Rough figures, taken from calculations and perturbed at random

Formula; Case; Theory; Remark; Result
monoclinic HfO2; S_O-F_i pair; approximate HSE06; "S_O–F_i can rearrange into a lower defect; F_i can rearrange into a lower defect"; binding energy when E_F lies at mid-gap 0.57 eV
4H-SiC; substitutional gallium on the silicon sublattice paired with silicon replacing a carbon atom; approximate HSE06; "Ga_Si–Si_C(+1) can rearrange into a lower defect; Ga_Si–Si_C can rearrange into a lower defect"; (+1/0) level measured from the valence band maximum 0.96 eV
α-quartz SiO2; first-neighbour pair formed by B on the Si sublattice and Na at an interstitial site; approximate HSE06; -; fixed-charge binding energy for B_Si(0) + Na_i(+1) → B_Si–Na_i(+1) 0.46 eV